Task: estimate the ML-DFT-r2SCAN result for BaGdO2F (space group Imma).
Answer: electron effective mass me* along the c direction 0.7 m₀